Pt$_{7}$Pd$_{4}$Mo$_{3}$Co$_{6}$Hf in P$\bar{4}$3m by ML-r²SCAN => formation energy with spin-orbit coupling -0.2 eV/atom
Ca$_{3}$InSb$_{5}$Au$_{6}$ in Pmn2$_{1}$ by ML-r2SCAN+rVV10 => states at the Fermi level 0.22 per eV per atom